Machine-learning estimates, not calculations

At the ML-predicted HSE06 level, Ca on B's site next to Ga on B's site in h-BN (P63/mmc) shows an E_bind (energy released on pairing) for Fermi level in the middle of the gap of 0.11 eV.

According to ML-HSE06, the Cuᵢ–Oᵢ complex in low quartz (SiO₂) (remark: shallow levels aren't counted) has a (3−/1−) transition level below the conduction band of 0.1 eV.

At the ML-estimated HSE06 level, the F(C)–Sb(Si) complex in 4H-SiC shows an E_bind (energy released on pairing) for F(C)¹⁺ + Sb(Si)¹⁺ → (F(C)-Sb(Si))²⁺ of 0.9 eV.

According to estimated HSE06, the Sr(Si)–V(O) complex in HfSiO₄ (I4₁/amd) (remark: shallow levels aren't counted) has a (0/2+) transition level above the valence band of 1.41 eV.

According to surrogate HSE06, the Sn(Al)–V(N) complex in wurtzite AlN (P6₃mc) has an E_bind (energy released on pairing) for Fermi level at the valence band maximum of -1.28 eV.

According to ML-estimated HSE06, the S(N)–V(O) complex in Si₂N₂O (Cmc2₁) (remark: shallow levels aren't counted) has a (1−/0) acceptor level above the valence band of 4.67 eV.

At the ML-predicted HSE06 level, the Ga(Si)–Hᵢ complex in beta-Si₃N₄ shows an E_bind (energy released on pairing) for Ga(Si)¹⁻ + Hᵢ¹⁻ → (Ga(Si)-Hᵢ)²⁻ of -0.46 eV.

At the ML-estimated HSE06 level, the Sr(Hf)–W(Zr) complex in HfZrO₄ (Pc) (alloy in an ordered configuration) (remark: shallow levels aren't counted) shows a (0/2+) transition level above the valence band of 0.89 eV.

At the ML-estimated r²SCAN level, La migration by the vacancy mechanism in AlAs (F-43m) (zinc-blende, on Al's site, paired with a vacancy of Al, charge -3) shows a migration barrier of 2.44 eV.

According to ML-predicted r²SCAN, diffusion of the As(O)-V(O) complex in corundum Al₂O₃ (R3̄c) (singly positive) has a migration barrier of 2.88 eV.

At the estimated HSE06 level, the Li(Ga)–Beᵢ complex in β-Ga₂O₃ shows an E_bind (energy released on pairing) for Li(Ga)⁰ + Beᵢ²⁺ → (Li(Ga)-Beᵢ)²⁺ of 1.14 eV.

According to surrogate HSE06, Si on Zr's site next to interstitial Mn in monoclinic ZrO2 (P21/c) has an E_bind (energy released on pairing) for neutral pair from neutral constituents of 1.05 eV.

According to ML-estimated HSE06, the Zn(Ga)–Niᵢ complex in zincblende GaSb has an E_bind (energy released on pairing) for Zn(Ga)¹⁻ + Niᵢ⁰ + h⁺ → (Zn(Ga)-Niᵢ)⁰ of 0.25 eV.

At the ML-HSE06 level, Si on C's site next to Sn on C's site in C (Fd-3m) shows an E_bind (energy released on pairing) for Fermi level at the conduction band minimum of -3.18 eV.

At the ML-estimated HSE06 level, the Mn(Sn)–Si(Sn) complex in alpha-SnO (P4/nmm) shows an E_bind (energy released on pairing) for neutral pair from neutral constituents of 0.1 eV.

According to ML-estimated HSE06, the As(O)–B(Mg) complex in MgO (Fm3̄m) (remark: shallow levels aren't counted) has a (1+/2+) double donor level above the valence band of 1.99 eV.

At the ML-HSE06 level, the Sn(Mo)–Sr(Mo) complex in molybdenite (MoS₂) (P6₃/mmc) shows an E_bind (energy released on pairing) for Sn(Mo)¹⁻ + Sr(Mo)⁰ → (Sn(Mo)-Sr(Mo))¹⁻ of 0.81 eV.

According to ML-HSE06, the Be(Ge)–Si(Ge) complex in argutite (GeO₂) has an E_bind (energy released on pairing) for neutral pair from neutral constituents of 0.33 eV.

According to ML-predicted HSE06, the Au(Ge)–Naᵢ complex in zincblende SiGe (alloy in an ordered configuration) has an E_bind (energy released on pairing) for neutral pair from neutral constituents of 1.35 eV.

According to ML-r²SCAN, migration of the F interstitial in fcc Rh (Fm3̄m) has a migration barrier of 1.03 eV.

At the ML-estimated HSE06 level, the As(Ga)–V(As) complex in zincblende GaAs (F4̄3m) shows an E_bind (energy released on pairing) for Fermi level at the valence band maximum of 0.34 eV.

At the estimated HSE06 level, the Ga(In)–V(P) complex in zincblende InP (F4̄3m) shows an E_bind (energy released on pairing) for Ga(In)⁰ + V(P)¹⁻ → (Ga(In)-V(P))¹⁻ of -0.01 eV.

According to ML-estimated HSE06, interstitial N next to interstitial Ni in monoclinic HfO2 (P21/c) (remark: shallow levels aren't counted) has a (2−/1−) double acceptor level above the valence band of 3.62 eV.

According to ML-HSE06, migration of the H interstitial in wurtzite GaN (P6₃mc) (singly negative) has a migration barrier of 1.67 eV.

At the surrogate r²SCAN level, migration of the O interstitial in fcc Al (Fm3̄m) shows a migration barrier of 0.74 eV.

According to ML-r²SCAN, migration of the As interstitial in garnet Y₃Al₅O₁₂ (Ia3̄d) (triply positive) has a migration barrier of 1.24 eV.

According to estimated HSE06, the Al(Si)–Zn(Si) complex in diamond cubic Si has an E_bind (energy released on pairing) for Fermi level in the middle of the gap of 0.63 eV.

According to ML-estimated HSE06, the Al(Zn)–Zr(In) complex in InGaZnO₄ (P2/m) (alloy in an ordered configuration) has an E_bind (energy released on pairing) for Al(Zn)¹⁺ + Zr(In)¹⁺ → (Al(Zn)-Zr(In))²⁺ of -0.21 eV.

According to ML-predicted HSE06, Fe on Si's site next to Zn on Zr's site in ZrSiO4 (I41/amd) (remark: shallow levels aren't counted) has a (2−/1−) double acceptor level above the valence band of 1.79 eV.

According to ML-r²SCAN, migration of the K interstitial in fluorite-type CaF₂ (Fm3̄m) (singly positive) has a migration barrier of 2.03 eV.